Properties predicted by machine learning for known or invented materials (not simulated directly)

ReTeSCl4 (I-4) was studied in ML-r²SCAN+rVV10, where its mean electron effective mass equals 9.5 electron masses.
magnesium dichloride (P2_1/c, no. 14) was studied in ML-r2SCAN, where its mean electron effective mass equals 0.40 electron masses.
Within ML-r²SCAN+rVV10, (C4H4N2)(C6H2O2F4) (P-1, no. 2) is found to have a mean electron effective mass of 4.8 electron masses.
Within ML-r2SCAN, Be23 N21 P1 Si3 (Cm, no. 8) is found to have a mean electron effective mass of 0.60 electron masses.
Within ML-r²SCAN+U+rVV10, Cl12 In2 K3 Ti2 Tl1 (Amm2, no. 38) is found to have a mean electron effective mass of 12.0 electron masses.
Within ML-r2SCAN, B6 Ca6 Li2 Np1 S18 (P2_1/c, no. 14) is found to have a mean electron effective mass of 21.9 electron masses.
C8H6S2 (P21/c) was studied in ML-r²SCAN+rVV10, where its mean electron effective mass equals 3.1 electron masses.
Within ML-r2SCAN, F2 O4 Sn1 Te1 (P2/c, no. 13) is found to have a mean electron effective mass of 0.44 electron masses.
Within ML-r2SCAN, La4 Ni3 O12 (C2/m, no. 12) is found to have a mean electron effective mass of 1.44 electron masses.
Within ML-r²SCAN+rVV10, Rb2PbTeSe (P21/m) is found to have a mean electron effective mass of 0.38 electron masses.
LiMg3Mn2O6 (P3m1) was studied in ML-r²SCAN+U, where its mean electron effective mass equals 3.1 electron masses.
AgCd2AlSe4 (Pmn21) was studied in ML-r²SCAN+rVV10, without spin-orbit coupling, over all directions, where its mean electron effective mass equals 0.152 electron masses.